Estimates, from a fitted model

# ML-estimated average atomic volume [Å³]
Yb2Al15Ir3: 17.1
AgHg2O5P: 14.1
Cl2H12O12Sr: 10.3
Zr2NbC3: 12.3
barium tantalum rhodium oxide BaTa2Rh2O9: 12.8
Ge3Lu3Mn2O12: 12.2
Br7Hg6In5: 31
rubidium magnesium molybdenum oxide Rb2Mg2Mo3O12 (space group P213): 16.9
sodium lithium yttrium fluoride Na5Li2YF10: 12.3
P3Pt4Sr: 17.3
LiO12Ti2V3: 12.5
La4.5Ba0.5Ru2 intermetallic: 31
As2AuEu5: 31
As3H12SiN4O: 11.4
H8N2O2Si4Sn: 13.3
BaPrSe6Si2: 27